Properties predicted by machine learning for materials that may not exist (not calculations):

- Ti-Ru-Ir-Rh compound TiRuIrRh (Pmmm): ML-DFT-r2SCAN ħω_p 6.3 eV
- GaRh2 (Cmcm), Rh migration by the vacancy mechanism, path: the easiest: ML-r2SCAN on a learned potential's paths migration energy 1.7 eV
- Cu3SeS(010) (Ama2): ML-DFT-r2SCAN E_ads(H) from r2SCAN 0.0 eV
- amorphous Al60Mg34Nb6 oxide: ML-r2SCAN+rVV10 (remark: a learned potential made the glass) formation energy per atom (E_form) -3.1 eV per atom
- Ga3Al6As2P7 (Pnma): ML-DFT-r2SCAN average linear thermal expansivity at T = 300 K 4 ppm/°C
- cubic MgS (100) covered by cubic KI (100), coincidence cell 2: ML-r2SCAN+rVV10 (remark: this method failed a lab check) work of separation 0.2 J m-2
- AlBaSbSe4 (P21/m), evaluated at temperature T = 300 K: ML-r2SCAN+rVV10 kL (no isotope scattering) 0.7 W/m-K
- Sr-La-Mg compound Sr4La4Mg (I4/mmm): ML-DFT-r2SCAN bulk modulus K 18 GPa
- Ge4Zn2O(31-1) (C2/m): ML-DFT-PBEsol electron work function 4.7 eV
- calcium cobalt silicide CaCo2Si2 (P4/nmm): ML-DFT-r2SCAN shear modulus μ 62 GPa
- Tl-Ga-Hg-Pt compound Tl2Ga3Hg2Pt17 (P-1), (100) face: ML-DFT-r2SCAN E_surf 0.9 J m-2
- Li10La2Cu6Si4H7Rh2 (P-3m1): ML-DFT-r2SCAN bulk modulus K 74 GPa
- NaCa14RuO32 (C2/m): ML-DFT-r2SCAN shear modulus μ 45 GPa
- manganese silver germanide Mn2Ag3Ge (P21): ML-DFT-r2SCAN estimated energy gap 0.0 eV
- PdFe3YLa3S2(11-20) (P-6m2): ML-DFT-r2SCAN E_surf 1.0 J m-2
- glassy Ge8Sb5Se11Te76: an ML model of a learned potential mass density (ρ) 5.6 g/cm3